Estimated by a model fitted to DFT

Zn(0001) deposited on Sr-terminated SrHfO₃(101) (orthorhombic perovskite type) by ML-predicted r2SCAN+rVV10 (remark: this method failed a lab check: a work of adhesion's change between two substrates) => work of separation 0.91 J/m²
NbAs(001)/Hf₅Te₄(110) by ML-predicted r2SCAN+rVV10 => work of separation 2.51 J/m²
cubic GeTe(100)/KLaS₂(101̄1) by ML-predicted r2SCAN+rVV10 => work of separation 0.48 J/m²
TiB(001)/Ti₂AlN(0001) by ML-predicted r2SCAN+rVV10 => work of separation 4.94 J/m²